According to ML-r2SCAN+rVV10 with HSE06 band edges, hexagonal Ti2GaC(0001)/zinc-blende BN(100) (remark: this method failed a lab check) has an n-type Schottky barrier height of 2.37 eV.

According to ML-r2SCAN+rVV10 with HSE06 band edges, rutile-type IrO2(110)/tetragonal BaO2(001) (remark: this method failed a lab check) has an n-type Schottky barrier height of 3.04 eV.

According to ML-r2SCAN+rVV10 with HSE06 band edges, Cmcm CaTi2O4(001) on P21/c ZrO2(11-1) (remark: this method failed a lab check) has an n-type Schottky barrier height of 0.74 eV.

According to ML-r2SCAN+rVV10 with HSE06 band edges, cubic TiN(100)/orthorhombic SrCO3(100) (remark: this method failed a lab check) has an n-type Schottky barrier height of 1.44 eV.